These calculated values have been blurred a little, so none is exact.

For the electron barrier from the lower sheet into the upper of LaOCl on BiOBr, approximate r2SCAN+rVV10 with HSE06 band edges yields about 2.9 eV.
For a vertical HfNI/GaS heterostructure of monolayers, approximate r2SCAN+rVV10 with HSE06 band edges gives the electron barrier from the lower sheet into the upper as -0.06 eV.
As for a vertical InOBr/InSe heterostructure of monolayers, the electron barrier from the lower sheet into the upper with approximate r2SCAN+rVV10 with HSE06 band edges comes out at about -0.3 eV.
Approximate r2SCAN+rVV10 with HSE06 band edges puts the electron barrier from the lower sheet into the upper for a vertical MoO3/HfNBr heterostructure of monolayers (remark: unreliable, as it has next to no gap) at -2.23 eV.
Density functional theory with approximate r2SCAN+rVV10 with HSE06 band edges puts the electron barrier from the lower sheet into the upper for a vertical arsenene/Sb2Te2Se heterostructure of monolayers at about 0.7 eV.
Evaluating the electron barrier from the lower sheet into the upper for InSe on WSe2 with approximate r2SCAN+rVV10 with HSE06 band edges gives about -0.50 eV.
We report the approximate r2SCAN+rVV10 with HSE06 band edges electron barrier from the lower sheet into the upper for a vertical MgI2/ZrSe2 heterostructure of monolayers as about 2.06 eV.
Question: For a vertical CaI2/CH heterostructure of monolayers, what is the electron barrier from the lower sheet into the upper in approximate r2SCAN+rVV10 with HSE06 band edges? Answer: -1.43 eV.
The approximate r2SCAN+rVV10 with HSE06 band edges prediction for the electron barrier from the lower sheet into the upper of a vertical MoSeS/PtSTe heterostructure of monolayers is about -0.34 eV.
With the approximate r2SCAN+rVV10 with HSE06 band edges functional, the electron barrier from the lower sheet into the upper for a vertical PbI2/PtO2 heterostructure of monolayers works out to 0.41 eV.
Modelling a vertical MoSe2/GaS heterostructure of monolayers with approximate r2SCAN+rVV10 with HSE06 band edges, one finds that the electron barrier from the lower sheet into the upper is -1.30 eV.
Our approximate r2SCAN+rVV10 with HSE06 band edges estimate of the electron barrier from the lower sheet into the upper for a vertical PtTe2/ZrNI heterostructure of monolayers is 0.46 eV.
At the approximate r2SCAN+rVV10 with HSE06 band edges level, the electron barrier from the lower sheet into the upper for BiTeCl on SnS2 is about -0.54 eV.
For HfSSe on MoS2, the electron barrier from the lower sheet into the upper at the approximate r2SCAN+rVV10 with HSE06 band edges level of theory is about -0.40 eV.
The approximate r2SCAN+rVV10 with HSE06 band edges number for the electron barrier from the lower sheet into the upper of a vertical MoSTe/PtSeTe heterostructure of monolayers is 0.01 eV.
For a vertical PtSSe/ZrS2 heterostructure of monolayers, approximate r2SCAN+rVV10 with HSE06 band edges gives the electron barrier from the lower sheet into the upper as about 1.3 eV.
Here the electron barrier from the lower sheet into the upper for MgBr2 on SnSe2 is given by approximate r2SCAN+rVV10 with HSE06 band edges as 3.01 eV.
For reference, the approximate r2SCAN+rVV10 with HSE06 band edges electron barrier from the lower sheet into the upper for WSTe on Mo0.5W0.5S2 is about 0.90 eV.
